Estimated by a model fitted to DFT

Compound & Case & Functional & Remark & Energy of the +2/+1 transition below the conduction band bottom [eV] \\
\hline
wurtzite GaN & S_N substitution beside Nb in place of one Ga atom & ML-HSE06 & shallow levels aren't counted & 1.31 \\